Note: every value here is a machine-learned estimate of the named method's result; none was calculated or measured. Some random noise has been added.

For a system consisting of a nearest-neighbor Br(Ge)–Sr(Si) pair in zinc-blende SiGe (long-range-ordered alloy), the surrogate HSE06 Eb (energy cost of separating the pair) for neutral defects is about 3.35 eV.
Method: surrogate r2SCAN+rVV10; property: relaxed work of separation; structure: Au (001)/MoO2 (010) (tugarinovite type) with 1.1e15 atoms/cm² of C between film and substrate (remark: this method has passed no lab check, and failed one on pairs that react); value: 0.4 J/m2.
Next is a Sb_C-H_C pair in zinc-blende SiC, where surrogate HSE06 puts the E_bind (neutral defects, energy released on pairing) at 3.0 eV.
According to surrogate r2SCAN, the relaxed interfacial work of separation for an overlayer of Cu (111) on Ru-terminated RuSi (111) (caesium chloride type) with 3.9 atoms/nm² of Mg at the buried interface (remark: not checked against measurements) equals about 2.53 J/m2.
Going by surrogate r2SCAN, the interface segregation energy (lowest-energy interface site minus semiconductor bulk site) for substitutional Mg placed at the RuO2 (rutile type)-on-Si (110) interface (remark: an idealized interface) should be -3.2 eV.
The value we adopt for the surrogate HSE06 binding energy (positive if bound) for neutral defects of an As$_\text{O}$-Bi$_\text{O}$ pair in hafnon (HfSiO$_{4}$) is 1.0 eV.
Question: For a nearest-neighbor N(Si)–Hfᵢ pair in diamond cubic elemental silicon (Fd-3m), what is the binding energy (positive if they attract) (between neutral defects) in surrogate HSE06? Answer: 2.7 eV.
Surrogate HSE06 puts the binding energy (positive if they attract) (between neutral defects) for the Au interstitial paired with the Al interstitial in Ge at 1.7 eV.
